crystal  symmetry  case  functional  remark  result
largely disordered RuTa gate electrode on a-HfO2, with 4.5 O/nm² at the interface  -  -  ML-r²SCAN  a learned potential made the glass; this method failed a lab check  EWF 4.3 eV
Sr6Sm2Al4O15  C2, no. 5  -  ML-r²SCAN  -  electron effective mass m* 0.5 mₑ
Er4Mg3Si2  P2/m  (001) surface  ML-r²SCAN  -  WF 3.4 eV
ZnS(001) contacted by V3Ge  -  -  ML-r2SCAN with HSE06 band edges  this method failed a lab check  electron injection barrier 1.3 eV
film of Cu(111) on Ga2O3(01−12) (corundum structure)  -  -  ML-r2SCAN+rVV10 with HSE06 band edges  -  electron injection barrier 1.4 eV
non-crystalline gallium-germanium-selenium (8 at.% Ga, 43 at.% Ge and 49 at.% Se)  -  -  ML-HSE  a learned potential made the glass  predicted band gap (tail states excluded) 1.8 eV
Zr3CuSnO9  I4cm, no. 108  temperature: 300  ML-r2SCAN+rVV10  -  r2SCAN-BTE orientationally averaged lattice thermal conductivity at 300 K in the isotopically pure limit 4 W/(m·K)
Ti2C  R-3m  (10-14) surface  an ML model of the study of adsorption in HSE06 (starting from r2SCAN's structures)  -  ΔE_O* (HSE06) -3.4 eV